Rough figures, taken from calculations and perturbed at random.

Our approximate r²SCAN+rVV10 with HSE06 band edges estimate of the conduction band offset (ZrCoBi relative to ZrO2) for half-Heusler ZrCoBi(110) deposited on cubic zirconia(110) is -0.30 eV.
The predicted binding energy E_b (neutral defects, positive means attraction) for B on Si's site next to P on Si's site in diamond cubic Si (Fd-3m), using approximate DFT-HSE06, is about 1.40 eV.
The approximate DFT-r2SCAN W_sep (unrelaxed) for largely disordered Tl3Hf/amorphous zirconia (remark: a learned potential made the glass) is 1.66 J m⁻².
The approximate r²SCAN+rVV10 value of the ideal work of separation for Fm-3m ThGe(100) on Fm-3m VN(100) is 1.63 J m⁻².
Approximate DFT-HSE06 predicts the (3-/-) transition level above the valence band for F on O's site next to Mg on Hf's site in HfO2 (Pca21) to be about 5.70 eV.
For the migration barrier within the (0 0 1) plane of Ga hopping between interstitial positions in wurtzite BeO (P63mc, 3+ charge state), approximate DFT-r2SCAN yields 2.76 eV.
With approximate r²SCAN with HSE06 band edges, the electron injection barrier for SiGe(110) contacted by ZrIr2 (remark: this method failed its lab check) is 0.77 eV.
The short answer is that the approximate DFT-HSE06 three-dimensional migration energy for Cl hopping between interstitial positions in fluorite-type CaF2 (Fm-3m, 1- charge state) (remark: In r2SCAN a form with the displaced host atom further from the guest, or the host further rearranged, lies up to 0.5 eV below the lowest compact form; The lowest form's or the saddle's largest moves, in the smaller cell and then in HSE06, add up to over 0.8 Å, so HSE06's value is less sure) is about 0.6 eV.
Our approximate DFT-HSE06 estimate of the three-dimensional migration energy for S migration by the vacancy mechanism in MgO (Fm-3m, rock-salt, on O's site, paired with a vacancy of O, charge +2) is 2.31 eV.
Using approximate r²SCAN+rVV10 with HSE06 band edges, we find that the electron injection barrier for single-layer bismuth oxybromide/gallium(010) (remark: this method failed a lab check: a barrier's change between two contacts, against spectra) is about -0.39 eV.
The approximate DFT-r2SCAN (2+/3+) triple donor level above the valence band for a W dopant on a Hf site paired with a vacancy on the O sublattice in monoclinic HfO2 is about 2.6 eV.
This section concerns In hopping between interstitial positions in AlN (3+ charge state) (remark: r2SCAN's barrier changed by +0.38 eV from the smaller supercell to the larger, so it may not be converged in the cell's size; In r2SCAN a form with the displaced host atom further from the guest, or the host further rearranged, lies up to 0.3 eV below the lowest compact form), whose upper-bound estimate of the three-dimensional migration energy barrier in approximate DFT-r2SCAN is 1.91 eV.
Approximate DFT-HSE06 binding energy E_b (neutral defects, positive means attraction) for P on Si's site next to a vacancy of C in 3C-SiC (F-43m): 0.82 eV.
